Surrogate-model predictions

Crystal  Symmetry  Case  Functional  Result
α-Al2O3  R-3c  interstitial F next to interstitial K  ML-hybrid DFT (HSE06)  binding energy (positive = bound) for p-type limit, EF = Ev 0.01 eV
tetragonal zirconia  P4_2/nmc  Be_i migration, charge state +2  surrogate hybrid DFT (HSE06)  migration barrier 1.03 eV